A fitted model's guesses for real and hypothetical materials:

We ran ML-r²SCAN on Sr2Ni2Ge2N (C2/m) and found that its reflectivity at the bottom of the spectral dip is 34 %.
We ran ML-r²SCAN on Ir2PtB2 (I4/mmm) and found that its Pugh's ratio B/G is 2.2.
When ordered Al0.5Ga0.5Sb (P-421m) is calculated with ML-LDA, the mean atomic volume is 28 Å³/atom.
When IrCr3Ga2 (Ibam) is calculated with ML-r²SCAN, the ρλ product along the best axis is 18 ×10⁻¹⁶ Ω m².
When RbRhO2 (Cmcm) (at 300 K) is calculated with ML-r²SCAN, the lattice heat conductivity is 10 W/m·K.
When Ti2AlN MAX phase is calculated with ML-r²SCAN, the average phonon frequency ⟨ω⟩ is 346 1/cm.
When Sr2ZnP (Amm2) is calculated with ML-r²SCAN+rVV10, the interband part of Im ε(ω) at a photon energy of 0.5 eV is 4.3.
When ZnGaON (Pca21) is calculated with ML-r²SCAN, the electron effective mass along c is 0.18 m_0.
When Na5AgAs2 (P63/mmc) is calculated with ML-r²SCAN+rVV10, the energy difference between the first and second conduction bands is 0.6 eV.
We ran ML-r²SCAN on Sc5AlSb3 (P3m1) and found that its solar absorptivity of the opaque material is 53 %.
When LiCo2IO6 (P21/c) is calculated with ML-r²SCAN, the highest zone-center longitudinal optical phonon frequency is 764 1/cm.
We ran ML-r²SCAN on the (1 0 0) face of CaZnF4 (Cmc21) and found that its estimated surface electronic gap is 5.3 eV.
We ran ML-r²SCAN+U on Cr2SnNiO8 (C2/m) and found that its Debye characteristic temperature is 528 K.
When Fe on Al's site in LiAl3Te2Mo2S6 (I212121) (in the growth that favours it most) is calculated with ML-r²SCAN+rVV10 with HSE06 band edges (remark: further charges may be stable), the defect formation energy ΔHD,q (q = 0, EF = EV) is 0.6 eV.
We ran ML-r²SCAN+rVV10 on the P6/mmm LaZn5(10-10)/P63/mmc MoTe2(0001) interface and found that its shortest nearest-neighbour distance across the interface is 2.7 Å.
We ran ML-r²SCAN + spin-orbit coupling on C11H15Cl6RhO3 (P21) and found that its spin splitting of the conduction band is 0 meV.